Estimated by a model fitted to DFT

Calculations on Si(111) (Fd-3m)/ZnS(111)A (F-43m) with ML-estimated r2SCAN+rVV10 yield a work of separation per unit area of 1.5 J/m2.
Calculations on Pd3Te2(010) (Cmcm)/Ni2Si(100) (Pnma) with ML-estimated r2SCAN+rVV10 yield a work of separation per unit area of 2.7 J/m2.
Calculations on P42/n Nb3Si(110) on P63/mmc LiO(11-20) with ML-estimated r2SCAN+rVV10 (remark: this method failed a lab check: work of separation) yield a work of separation per unit area of 6.2 J/m2.
Calculations on LaPd3(110) (Pm-3m)/SnO2(110) (P4_2/mnm) with ML-estimated r2SCAN+rVV10 (remark: this method failed a lab check: work of separation) yield a work of separation per unit area of 2.1 J/m2.
With ML-estimated r2SCAN+rVV10, we obtain for HoHg(110) (Pm-3m)/BaO2(001) (I4/mmm) (remark: this method failed a lab check: work of separation) a work of separation per unit area of 3.5 J/m2.
Calculations on Sc(0001) on MgSiN2(100) (β-NaFeO2 structure) with ML-estimated r2SCAN+rVV10 (remark: this method failed its lab check) yield an interface separation energy of 2.8 J/m2.
Calculations on ZrB12(110) (Fm-3m)/Ta2N(10-10) (P-31m) with ML-estimated r2SCAN+rVV10 yield a work of separation per unit area of 4.4 J/m2.
With ML-estimated r2SCAN+rVV10, we obtain for Ti5Se4(110) (I4/m)/HfB2(11-20) (P6/mmm) a work of separation per unit area of 2.1 J/m2.
With ML-estimated r2SCAN+rVV10, we obtain for Co(111) (Fm-3m)/Nb6C5(11-1) (C2/m) a work of separation per unit area of 3.5 J/m2.
With ML-estimated r2SCAN+rVV10, we obtain for ZrOS(110) (P2_13)/Cu3NbSe4(110) (P-43m) a work of separation per unit area of 0.9 J/m2.
Calculations on In(110) (I4/mmm)/NaMgF3(101) (Pnma) with ML-estimated r2SCAN+rVV10 (remark: this method failed a lab check: work of separation) yield a work of separation per unit area of 0.3 J/m2.
With ML-estimated r2SCAN+rVV10, we obtain for NiMnSb(110) (F-43m)/AuSn(10-10) (P6_3/mmc) a work of separation per unit area of 1.8 J/m2.
Calculations on Fddd TiSi2(010) on P-1 Mg2V2O7(001) with ML-estimated r2SCAN+rVV10 (remark: this method failed a lab check: work of separation) yield a work of separation per unit area of 1.1 J/m2.
With ML-estimated r2SCAN+rVV10, we obtain for MoC(10-10) (P-6m2)/Au2O3(010) (Fdd2) (remark: this method failed a lab check: work of separation) a work of separation per unit area of 3 J/m2.
Calculations on TaB(010) (Cmcm)/YOF(0001) (R-3m) with ML-estimated r2SCAN+rVV10 (remark: this method failed a lab check: work of separation) yield a work of separation per unit area of 1.3 J/m2.
Calculations on VRh3(100) (Pm-3m)/LuMg(100) (Pm-3m) with ML-estimated r2SCAN+rVV10 yield a work of separation per unit area of 4.5 J/m2.